{"formula": "glassy Sn46Ga24S22Si8", "xc": "ML-r²SCAN+rVV10", "remark": "a learned potential made the glass", "energy of formation ΔEf [eV per atom]": -0.09}
{"formula": "glassy Hf0.8Zr0.2O1.11N0.6", "xc": "ML-r²SCAN+rVV10", "remark": "a learned potential made the glass", "energy of formation ΔEf [eV per atom]": -2.98}
{"formula": "glassy Sc0.58Y0.42O1.5", "xc": "ML-r²SCAN+rVV10", "remark": "a learned potential made the glass", "energy of formation ΔEf [eV per atom]": -3.77}
{"formula": "glassy MgO-SiO2-Al2O3 (47.2 mol% SiO2 and 2.6 mol% Al2O3, balance MgO)", "xc": "ML-r²SCAN+rVV10", "remark": "a learned potential made the glass", "energy of formation ΔEf [eV per atom]": -3.00}
{"formula": "glassy Se55Ge29Ga16", "xc": "ML-r²SCAN+rVV10", "remark": "a learned potential made the glass", "energy of formation ΔEf [eV per atom]": -0.31}
{"formula": "amorphous Ni53Al47", "xc": "ML-r2SCAN", "remark": "a learned potential made the glass", "energy of formation ΔEf [eV per atom]": -0.44}
{"formula": "glassy Se73As27", "xc": "ML-r²SCAN+rVV10", "remark": "a learned potential made the glass", "energy of formation ΔEf [eV per atom]": 0.01}
{"formula": "glassy ZnO-SiO2 (38 mol% SiO2, balance ZnO)", "xc": "ML-r²SCAN+rVV10", "remark": "a learned potential made the glass", "energy of formation ΔEf [eV per atom]": -2.24}